Calculated results with some random noise added

A Sc atom occupying a Si site beside substitutional C on the Si sublattice in 4H-SiC was studied in approximate HSE06, where its binding energy, neutral complex from neutral partners equals 0.58 eV. Within approximate HSE06, C on the O site paired with an extra, interstitial Li atom in monoclinic HfO2 is found to have a charge-conserving binding energy for C_O(-1) + Li_i(+1) → C_O–Li_i(0) of 0.51 eV. A complex of interstitial C and a C atom at an interstitial site in silicon was studied in approximate HSE06, where its energy lowering upon pairing, C_i(-1) + C_i(0) → C_i–C_i(-1) equals 2.9 eV. Aluminum on the zirconium site next to lanthanum in place of one zirconium atom in monoclinic ZrO2 was studied in approximate HSE06 (remark: the host may rearrange around Al_Zr–La_Zr(0)), where its energy gain upon Al_Zr(0) + La_Zr(0) → Al_Zr–La_Zr(0) equals 2.22 eV. Al on Zr's site next to La on Zr's site in Hf0.5Zr0.5O2 in hafnia's polar orthorhombic form, with Hf and Zr in alternate (001) planes was studied in approximate HSE06 (remark: the host may rearrange around Al_Zr–La_Zr(0); the host may rearrange around Al_Zr(+1); the host may rearrange around La_Zr(+2)), where its complex binding energy with E_F at the host's own trapped hole's level equals 1.17 eV. The nearest-neighbour configuration of the O interstitial and Hf substituting for Si in low quartz (SiO2) was studied in approximate HSE06, where its binding energy (positive if they attract) (Hf_Si(0) + O_i(+1) + h⁺ → Hf_Si–O_i(+2)) equals 2 eV.